formula; symmetry; theory; interband contribution to ε2 at 1 eV
LaHfAg2; P4/mmm; ML-DFT-r2SCAN; 30
Nd6Mg23P; Fm-3m; ML-DFT-r2SCAN; 49
Ag7La5; C2/m; ML-DFT-r2SCAN; 42
Sc6Zn4Pd3Au6; P4/mbm; ML-DFT-r2SCAN; 37
Co6Cu5Ag10PdAu2; Immm; ML-DFT-r2SCAN; 35
Fe3ZnSn2; P6/mmm; ML-DFT-r2SCAN; 32
CsHg8; I4/mmm; ML-DFT-r2SCAN; 13
V2Co2Si4C5; P3m1; ML-DFT-r2SCAN; 22
IrRuMn2; P4/mmm; ML-DFT-r2SCAN; 41
Sr3Pt2Mn2; Immm; ML-DFT-r2SCAN; 22
CrSi3; I4/m; ML-DFT-r2SCAN; 17
AlFe5W4; P4/mmm; ML-DFT-r2SCAN; 48
Y6Zn16Fe3Cu9Au18; C2/m; ML-DFT-r2SCAN; 50
Fe7Zn5; C2/m; ML-DFT-r2SCAN; 33
Sr2PdSn3; P63/mmc; ML-DFT-r2SCAN; 16
Ta4HgC2S; P-6m2; ML-DFT-r2SCAN; 44